Machine-learning estimates, not calculations

estimated HSE06 predicts that Fe on Si's site next to Zr on Si's site in β-Si3N4 (P63/m) (remark: shallow levels aren't counted) has a (0/-1) defect level above the top of the valence band of 1.28 eV.
ML-predicted HSE06 predicts that a defect pair of S at the O position and Ti at the Zr position (S_O–Ti_Zr) in monoclinic zirconia (P2_1/c) (remark: shallow levels aren't counted) has a (-1/-2) defect level above the top of the valence band of 5.08 eV.
surrogate HSE06 predicts that Fe on Ti's site next to Hf on Ti's site in tetragonal SrTiO3 (I4/mcm) (remark: shallow levels aren't counted) has a (-1/-2) defect level above the top of the valence band of 3.14 eV.
ML-estimated HSE06 predicts that Be on Hf's site next to interstitial Li in HfZrO4 (Pc) (an ordered alloy) (remark: shallow levels aren't counted) has a (+2/+1) defect level above the top of the valence band of 0.64 eV.
estimated HSE06 gives a defect pair of Cu at the Zn position and Ge at the Zn position (Cu_Zn–Ge_Zn) in wurtzite zinc oxide (P6_3mc) (remark: shallow levels aren't counted) a (+2/+1) defect level above the top of the valence band of 1.89 eV.
ML-predicted HSE06 predicts that a defect pair of Re at the Hf position and an O self-interstitial (Re_Hf–O_i) in m-hafnium oxide (remark: shallow levels aren't counted) has a (-3/-4) defect level above the top of the valence band of 5.51 eV.
ML-predicted HSE06 gives a defect pair of Ag at the Si position and a Ni interstitial (Ag_Si–Ni_i) in disilicon dinitride oxide (Cmc2_1) (remark: shallow levels aren't counted) a (-2/-3) defect level above the top of the valence band of 4.85 eV.
ML-estimated HSE06 predicts that interstitial Cl next to interstitial Cu in bixbyite In2O3 (Ia-3) (remark: shallow levels aren't counted) has a (+3/+2) defect level above the top of the valence band of 1.04 eV.
surrogate HSE06 predicts that a defect pair of F at the O position and a Mn interstitial (F_O–Mn_i) in periclase (magnesium oxide) (remark: shallow levels aren't counted) has a (+4/+3) defect level above the top of the valence band of 1.22 eV.
surrogate HSE06 predicts that a defect pair of Nb at the B position and a Cu interstitial (Nb_B–Cu_i) in h-boron nitride (remark: shallow levels aren't counted) has a (+2/+1) defect level above the top of the valence band of 1.5 eV.
ML-estimated HSE06 gives Cd on Zn's site next to Ga on Se's site in zinc-blende ZnSe (F-43m) (remark: shallow levels aren't counted) a (+1/0) defect level above the top of the valence band of 0.66 eV.
estimated HSE06 predicts that a defect pair of Na at the Ge position and Se at the O position (Na_Ge–Se_O) in alpha-quartz germanium dioxide (remark: shallow levels aren't counted) has a (+3/+2) defect level above the top of the valence band of 1.25 eV.
ML-HSE06 predicts that a defect pair of Br at the Si position and a N interstitial (Br_Si–N_i) in 4H-silicon carbide (remark: shallow levels aren't counted) has a (+2/+1) defect level above the top of the valence band of 1.19 eV.
ML-estimated HSE06 predicts that Ga on Zn's site next to interstitial Cl in ZnTe (F-43m) (remark: shallow levels aren't counted) has a (+2/0) defect level above the top of the valence band of 0.15 eV.
ML-predicted HSE06 predicts that a defect pair of Al at the Mo position and Y at the Mo position (Al_Mo–Y_Mo) in 2H-molybdenum disulfide (remark: shallow levels aren't counted) has a (-2/-3) defect level above the top of the valence band of 0.94 eV.
ML-estimated HSE06 gives a defect pair of Al at the Si position and P at the O position (Al_Si–P_O) in hafnon (hafnium silicate) (remark: shallow levels aren't counted) a (-1/-2) defect level above the top of the valence band of 3.69 eV.